Compound & Space group & Case & Functional & γ$_{surf}$ [J/m^2] \\
\hline
Ac4Cu2O & I4/mmm & (112) surface & ML-r2SCAN & 0.71 \\
(001) In1 O6 Sb1 Sr2 surface & #14 & - & ML-r2SCAN & 1.30 \\
(20$\bar{1}$) ordered Ba$_{2}$Sn$_{0.875}$Si$_{0.125}$O$_{4}$ surface & #12 & - & ML-r2SCAN & 0.64 \\
Sr2Ca4Zr3F24 & Pnnm & (100) surface & ML-r2SCAN & 0.50 \\
(201) Pb1 S7 Sb4 surface & #8 & - & ML-r2SCAN+rVV10 & 0.32 \\
(112) ordered Zr$_{0.5}$Ti$_{0.5}$WO$_{4}$ surface & #71 & - & ML-r2SCAN & 1.23 \\
(010) Be1 Li1 Mo2 O19 Ta1 W3 surface & #12 & - & ML-r2SCAN & 0.62 \\
(22$\bar{3}$) Cu2 S3 Si1 Te1 Zn1 surface & #8 & - & ML-r2SCAN+rVV10 & 0.60 \\